According to ML-r2SCAN meta-GGA, MoC [#187] has a mean linear thermal expansion at 300 K of 4.0 ppm/K.

At the ML-r2SCAN with HSE06's shift level, a-HfCaOx (Hf:Ca = 74:26) (remark: a learned potential made the glass; this method failed a lab check) shows a predicted Tauc gap of 5.58 eV.

At the ML-r2SCAN meta-GGA level, Tl2S3 [Cc] shows a mean electron effective mass of 0.39 electron masses.

According to ML-r2SCAN+rVV10, an orthorhombic nickel monosilicide (111)/cubic SrHg(100) stack, coincidence cell 4 (remark: this method failed a lab check) has a work of separation of 2.23 J/m².

At the ML-HSE06 + spin-orbit coupling level, the ZnS1−xTex (x = 0.625)–Zn0.375Cd0.625Se0.9375Te0.0625 heterointerface, pseudomorphic on GaAs(001) (remark: this method failed a lab check) shows a hole barrier from the first layer into the second of 0.49 eV.

At the ML-RPBE level, a (101)-oriented surface of GdRu2Ga2Ge [#35] shows an adsorption energy of N by RPBE of -0.42 eV.

According to ML-r2SCAN meta-GGA, Sc7InSe8 [#36] has a plasma frequency of 1.98 eV.

According to ML-r2SCAN+rVV10, Al9Ga6Te3H35Se2 [#194] has a mean electron effective mass of 0.72 electron masses.

At the ML-r2SCAN meta-GGA level, Sr2CuGa3 [#187] shows a shear modulus of 26.3 GPa.

According to ML-r2SCAN+rVV10, Fm-3m LiF(100) on P-3m1 La2O2S(0001) (remark: this method failed a lab check) has a work of separation of 0.49 J/m².

At the ML-HSE06 hybrid DFT level, Co4Ge5Te5PtS [#65] shows a predicted band gap of 0.00 eV.

According to ML-r2SCAN+rVV10, a-HfNbOx (Hf:Nb = 67:33) (remark: a learned potential made the glass) has a density of 7.66 g/cm³.